# Values estimated by a neural network for known or invented materials

Calculations on polar orthorhombic ZrO₂(110)/matlockite-type PbBrF(001) with ML-r2SCAN+rVV10 (remark: this method failed a lab check) yield a work of separation of 0.5 J/m².
With ML-r2SCAN+rVV10, we obtain for NaCl-type NdTe(100)/tetragonal NbP(101), coincidence cell 2 (remark: this method failed a lab check) a work of separation of 1.9 J/m².
Calculations on trigonal MgO₂H₂(0001)/hexagonal AgCoO₂(0001) with ML-r2SCAN+rVV10 (remark: this method failed a lab check) yield a work of separation of 0.9 J/m².
With ML-r2SCAN+rVV10, we obtain for R-3c Al2O3(01-12) on R-3m RbYS2(11-20), fit 2 (remark: this method failed a lab check) a work of separation of 0.8 J/m².
With ML-r2SCAN+rVV10, we obtain for A15 W(100)/hexagonal ZnO(112̄0) (remark: this method failed a lab check) a work of separation of 3.1 J/m².
Calculations on tetragonal Fe₂B(101)/monoclinic Cu₂SiSe₃(010) with ML-r2SCAN+rVV10 (remark: this method failed a lab check) yield a work of separation of 2.0 J/m².
Calculations on orthorhombic FeAl₃Si₂(110)/tetragonal TaAs(001) with ML-r2SCAN+rVV10 (remark: this method failed a lab check) yield a work of separation of 4.1 J/m².
Calculations on orthorhombic Sr₂Ge(001)/cubic La₂Hf₂O₇(110) with ML-r2SCAN+rVV10 (remark: this method failed a lab check) yield a work of separation of 0.9 J/m².
Calculations on tetragonal Ba₄As₂O(001)/orthorhombic perovskite CaMnO₃(010) with ML-r2SCAN+rVV10 (remark: this method failed a lab check) yield a work of separation of 2.3 J/m².
With ML-r2SCAN+rVV10, we obtain for body-centered cubic Na(110)/trigonal HfTe₂(0001) (remark: this method failed a lab check) a work of separation of 0.8 J/m².
Calculations on Fm-3m CeO2(111) on R-3c Ga2O3(01-12) with ML-r2SCAN+rVV10 (remark: this method failed a lab check) yield a work of separation of 1.7 J/m².
Calculations on β-Mg₂Si(110)/hexagonal HfB₂(112̄0), coincidence cell 3 with ML-r2SCAN+rVV10 (remark: this method failed a lab check) yield a work of separation of 2.7 J/m².